crystal, symmetry, functional, static ε_r
Sr2InAlO5, Ima2, ML-r2SCANh, 13
KCl₂, I4₁/a, ML-HSEsol, 7
BaNd₂VO₆, I4/mmm, ML-r2SCAN and HSE06, 33
SbBSeS₃, P2₁/c, ML-r2SCAN and r2SCAN+rVV10, 11
KZn₇Pd₇VF₄₈, P1, ML-r2SCAN and HSE06, 6.0
Ni3SnO5, C2, ML-r2SCAN+U and HSE06, 10
LiFeB₂O₅, Ima2, ML-DFT-r2SCAN, 10
Mg₃ZnS₄, P4̄3m, ML-DFT-r2SCAN, 7
BaFe₅AgF₂₀, P1̄, ML-r2SCAN+U and HSE06, 9
Zn₃CrN₄, Pmn2₁, ML-DFT-r2SCAN, 17
FeSc₂VO₆, P1, ML-r2SCAN+U and HSE06, 21
CaCu3Ti4O12, Im-3, ML-r2SCAN and HSE06, 146
PbFeSbO₅, C2/c, "ML-r2SCAN+U, with HSE06's ε∞", 25
Ba3CaCu2O6, Cm, ML-r2SCAN and HSE06, 14
KTlAuF5, Imma, ML-r2SCAN+U and HSE06, 6.5
NaBaO(OH), P2₁, ML-DFT-r2SCAN, 15